compound, functional, remark, work of separation [J/m²]
K(110)/MoN(101̄1) interface, ML-r2SCAN+rVV10, this method failed a lab check, 1.1
Ir(001)/SrMoO₄(001) interface, ML-r2SCAN+rVV10, this method failed a lab check, 1.1
Mo(110)/Sc-terminated ScB₂(0001) interface, ML-r2SCAN+rVV10, this method failed a lab check, 3.9
Mo(110) on Si2N2O(110) (sinoite structure), ML-r2SCAN+rVV10, this method failed a lab check, 2.4
Pd(001)/Ta-terminated Ta₂N(101̄1) interface, ML-r2SCAN+rVV10, this method failed a lab check, 5.4
NiAl(110) on In2O3(01−12) (corundum structure), ML-r2SCAN+rVV10, this method failed a lab check, 2.0
Ir(001) on Si-ended RuSi(111) (caesium chloride structure), ML-r2SCAN+rVV10, this method failed a lab check, 4.5
Al(111)/SnO(001) interface, ML-r2SCAN+rVV10, this method failed a lab check, 0.6
Tl(0001)/Sr-terminated SrZrO₃(101) interface, ML-r2SCAN+rVV10, this method failed a lab check, 0.6
TiN(001)/zinc blende-structured SiC(110) interface, ML-r2SCAN+rVV10, this method failed a lab check, 1.8
CuPd(110)/Zr-terminated Zr₂SnC(0001) interface, ML-r2SCAN+rVV10, this method failed a lab check, 4.6
Ti(0001)/NbSi₂(0001) interface, ML-r2SCAN+rVV10, this method failed a lab check, 4.9